Neither calculated nor measured, every value below is a machine-learned model's estimate of what the named method would find. Some random noise has been added.

At the ML-estimated hybrid DFT (HSE06) level, the binding energy (neutral pair from neutral constituents, positive = bound) for a complex of a boron vacancy and nitrogen on the arsenic site in zincblende boron arsenide is about 2.1 eV.
We report the ML-estimated hybrid DFT (HSE06) binding energy (> 0 is attractive) for neutral defects for a substitutional Re atom complexed with Pt in an interstitial position in Si as 3.0 eV.
We report the ML-estimated DFT (r2SCAN) interfacial dopant segregation energy for V3Ge on SiGe(110) with an interstitial Sc atom at the interface (remark: an idealized interface) as -2.27 eV.
The predicted association energy (neutral pair from neutral constituents, isolated defects minus complex) for a defect pair of Pd substituting for Si and an interstitial Pt atom in 4H-carborundum, using ML-estimated hybrid DFT (HSE06), is 4.3 eV.
Checked the ML-estimated hybrid DFT (HSE06) pair binding energy (neutral charge states, negative if unbound) for a defect pair in 1L-WSe2 with a vacant W site next to the H-on-Se substitution and got 1.2 eV.
With the ML-estimated hybrid DFT (HSE06) functional, the binding energy Eb (neutral defects, energy cost of separating the pair) for Mg at the Ge position complexed with an interstitial Sc atom (Mg_Ge–Sc_i) in zinc-blende SiGe (an ordered alloy) works out to 2.2 eV.
Within ML-estimated DFT (r2SCAN), the interface segregation energy (referenced to the dopant inside the semiconductor, negative if the best interface site attracts it) for an interstitial Li atom at the interface of Si3Ge(001) with an overlayer of amorphous Ta0.8B0.2O2.3 (remark: an idealized interface; a learned potential made the glass) comes to -2.70 eV.
If you need the relaxed work of separation (impurity left on the energetically preferred surface) for the interface between Ta(110) and ZrO2(101) (tetragonal zirconia type) containing S impurities at 1.2e15 cm⁻² (remark: this method failed a lab check: a work of adhesion's change between two substrates), ML-estimated r2SCAN+rVV10 gives 0.5 J m-2.
With the ML-estimated hybrid DFT (HSE06) functional, the binding energy (positive if they attract) (between neutral defects) for a vacancy of As next to interstitial Mn in cubic BAs (F-43m) works out to 4.0 eV.
According to ML-estimated r2SCAN+rVV10, the interfacial work of separation (both surfaces relaxed, impurity retained by the one that binds it more strongly) for a layer of Cr(110) on a substrate of Si3N4(10-10) (β-silicon nitride type) with H at a dose of 9.1e14 cm^-2 sandwiched between them (remark: this method failed its lab check) equals 2.2 J m-2.
Question: For W(110)/B-terminated CuAl2-type Mo2B(001) with P impurities at 8.2e14 cm⁻² between film and substrate (remark: not checked against measurements), what is the work of separation (relaxed separated slabs minus the joined interface, per unit area, with the impurity on its preferred side) in ML-estimated DFT (r2SCAN)? Answer: 1.7 J m-2.
Note that the ML-estimated hybrid DFT (HSE06) Eb (energy cost of separating the pair) for neutral pair from neutral constituents for a scandium–scandium defect pair (Sc(Si)–Sc(Si)) in Si-I is 2.43 eV.
In the ML-estimated hybrid DFT (HSE06) description of the Li-Nb pair (Li_Ge–Nb_i) in zinc-blende SiGe (ordered arrangement of the alloy atoms), the pairing energy (positive means attraction) for neutral defects is 2.4 eV.
